# ML estimates for possibly hypothetical materials (not simulated directly)

Q: What does ML-r²SCAN with HSE06 band edges give for a film of TaN on GaN(000-1) (remark: this method failed a lab check)?
A: The n-SBH is 0.8 eV.

Task: estimate the ML-r²SCAN with HSE06 band edges result for a film of Ni2In3 on diamond(100) (remark: this method failed a lab check).
Answer: n-SBH 4.4 eV

Task: estimate the ML-r²SCAN with HSE06 band edges result for Pt2Si on AlGaN2(000-1) (remark: this method failed a lab check).
Answer: n-SBH 2.0 eV

Task: estimate the ML-r²SCAN with HSE06 band edges result for NiSi on β-Ga2O3(-201) (remark: this method failed a lab check).
Answer: n-SBH 0.0 eV

Q: What does ML-r²SCAN with HSE06 band edges give for Sc2Pt on H-terminated diamond(111) (remark: this method failed a lab check)?
A: The n-SBH is 4.3 eV.

Task: estimate the ML-r²SCAN with HSE06 band edges result for a film of Ru2B3 on β-Ga2O3(100) (remark: this method failed a lab check).
Answer: n-SBH 0.4 eV

Q: What does ML-r²SCAN with HSE06 band edges give for a film of Ag3Sn on Si(110) (remark: this method failed a lab check)?
A: The n-SBH is 0.7 eV.

Q: What does ML-r²SCAN with HSE06 band edges give for TiS on 3C-SiC(110) (remark: this method failed a lab check)?
A: The n-SBH is 0.3 eV.

Q: What does ML-r²SCAN with HSE06 band edges give for a film of Cr3Ga on Si(111), with interfacial B (remark: this method failed a lab check)?
A: The n-SBH is 0.5 eV.

Task: estimate the ML-r²SCAN with HSE06 band edges result for a film of CaAu5 on 6H-SiC(0001) (remark: this method failed a lab check).
Answer: n-SBH 1.3 eV

Task: estimate the ML-r²SCAN with HSE06 band edges result for a film of IrSn2 on Si(110), with interfacial As (remark: this method failed a lab check).
Answer: n-SBH 0.5 eV

Task: estimate the ML-r²SCAN with HSE06 band edges result for TaV2 on Ga2AsSb(001) (remark: this method failed a lab check).
Answer: n-SBH 0.2 eV